# Learned estimates of DFT results for materials that may not exist (not first-principles results)

Sr2GeO4 (space group P21/c), V on Ge's site, in the growth that favours it most / ML-r2SCAN with HSE06 band edges (remark: further charges may be stable) / formation energy with Fermi level in mid gap: -0.86 eV
monoclinic Ba1 O8 P2 Si1 (space group C2/m), substitutional F on the O site, Δμ at the growth limit of lowest defect ΔHf / ML-r2SCAN with HSE06 band edges (remark: further charges may be stable) / formation energy with Fermi level in mid gap: 1.26 eV
orthorhombic Cu2 Ge1 S2 Se2 Zn1 (space group Pmn21), substitutional Bi on the Ge site, Δμ at the growth limit of lowest defect ΔHf / ML-r2SCAN with HSE06 band edges (remark: further charges may be stable) / formation energy with Fermi level in mid gap: 1.69 eV
cubic Be1 Mg2 Se7 Te5 Zn9 (space group F-43m), Se on the Te site / an ML model of the study of a defect (r2SCAN, against HSE06's band edges) (remark: further charges may be stable) / defect's formation energy in mid-gap, under the growth that favours it: -0.04 eV
tetragonal Al2 La2 O7 Sr1 (space group I4/mmm), H interstitial, Δμ at the growth limit of lowest defect ΔHf / ML-r2SCAN with HSE06 band edges (remark: further charges may be stable) / formation energy with Fermi level in mid gap: 0.96 eV
hexagonal S1 Zn1 (space group P63mc), H interstitial / an ML model of the study of a defect (r2SCAN, against HSE06's band edges) (remark: further charges may be stable) / defect's formation energy in mid-gap, under the growth that favours it: 2.19 eV
orthorhombic Ag3 As1 Se4 (space group Pmn21), substitutional Cr on the As site, Δμ at the growth limit of lowest defect ΔHf / ML-r2SCAN+rVV10 with HSE06 band edges (remark: further charges may be stable) / formation energy with Fermi level in mid gap: 1.26 eV
La3CuSiS7 (space group P63), Pr on La's site, in the growth that favours it most / ML-r2SCAN with HSE06 band edges (remark: further charges may be stable) / formation energy with Fermi level in mid gap: -0.07 eV
trigonal B4 Mo1 S1 Se11 W3 (space group P-3m1), substitutional As on the S site / an ML model of the study of a defect (r2SCAN+rVV10, against HSE06's band edges, with one trapped carrier's self-interaction removed) (remark: further charges may be stable) / defect's formation energy in mid-gap, under the growth that favours it: 0.40 eV
BaSi7N10 (space group Pc), Ca on Ba's site, in the growth that favours it most / ML-r2SCAN with HSE06 band edges (remark: further charges may be stable) / formation energy with Fermi level in mid gap: 0.71 eV
cubic Al1 Ga7 P8 (space group F-43m), substitutional Cu on the Ga site / an ML model of the study of a defect (r2SCAN, against HSE06's band edges, with one trapped carrier's self-interaction removed) (remark: further charges may be stable) / defect's formation energy in mid-gap, under the growth that favours it: 0.90 eV
trigonal S2 Zr1 (space group P-3m1), substitutional Al on the Zr site, Δμ at the growth limit of lowest defect ΔHf / ML-r2SCAN+rVV10 with HSE06 band edges (remark: further charges may be stable) / formation energy with Fermi level in mid gap: 1.00 eV
tetragonal Ca1 O8 V2 Zr1 (space group I-4m2), substitutional Ti on the Zr site, Δμ at the growth limit of lowest defect ΔHf / ML-r2SCAN with HSE06 band edges (remark: further charges may be stable) / formation energy with Fermi level in mid gap: 1.74 eV
monoclinic Sb1 Sc1 Te3 (space group P21/m), Sb vacancy / an ML model of the study of a defect (r2SCAN, against HSE06's band edges) (remark: further charges may be stable) / defect's formation energy in mid-gap, under the growth that favours it: -0.16 eV
orthorhombic Ca1 O3 Sn1 (space group Pnma), substitutional In on the Sn site / an ML model of the study of a defect (r2SCAN, against HSE06's band edges) (remark: further charges may be stable) / defect's formation energy in mid-gap, under the growth that favours it: 0.76 eV
triclinic Al5 As3 Se3 (space group P-1), Al vacancy, Δμ at the growth limit of lowest defect ΔHf / ML-r2SCAN+rVV10 with HSE06 band edges (remark: further charges may be stable) / formation energy with Fermi level in mid gap: 2.31 eV
monoclinic Gd1 O6 Sc3 (space group P21/m), O on the Gd site, Δμ at the growth limit of lowest defect ΔHf / ML-r2SCAN with HSE06 band edges (remark: further charges may be stable) / formation energy with Fermi level in mid gap: 3.84 eV
trigonal Cs1 K1 Sb2 Zn2 (space group P-3m1), Sb vacancy, Δμ at the growth limit of lowest defect ΔHf / ML-r2SCAN+rVV10 with HSE06 band edges (remark: further charges may be stable) / formation energy with Fermi level in mid gap: 1.80 eV
tetragonal Be1 Hg2 S4 Zn1 (space group I-4), Be on the Zn site, Δμ at the growth limit of lowest defect ΔHf / ML-r2SCAN+rVV10 with HSE06 band edges (remark: further charges may be stable) / formation energy with Fermi level in mid gap: 0.07 eV
tetragonal In1 O1 (space group I4/mmm), substitutional Ca on the In site / an ML model of the study of a defect (r2SCAN, against HSE06's band edges, with one trapped carrier's self-interaction removed) (remark: further charges may be stable) / defect's formation energy in mid-gap, under the growth that favours it: 1.95 eV
Ba6WO4(SeO4) (space group I41/amd), Fe on W's site / an ML model of the study of a defect (r2SCAN, against HSE06's band edges) (remark: further charges may be stable) / defect's formation energy in mid-gap, under the growth that favours it: 0.45 eV
trigonal C1 Ge1 (space group P3m1), substitutional Al on the C site, Δμ at the growth limit of lowest defect ΔHf / ML-r2SCAN with HSE06 band edges (remark: further charges may be stable) / formation energy with Fermi level in mid gap: 6.73 eV
rhombohedral Mg1 O3 Sn1 (space group R-3), substitutional Mn on the Sn site / an ML model of the study of a defect (r2SCAN, against HSE06's band edges) (remark: further charges may be stable) / defect's formation energy in mid-gap, under the growth that favours it: 0.34 eV
rhombohedral Be2 O12 Ra3 Sr1 W2 (space group R3m), Ra vacancy, Δμ at the growth limit of lowest defect ΔHf / ML-r2SCAN with HSE06 band edges (remark: further charges may be stable) / formation energy with Fermi level in mid gap: 1.54 eV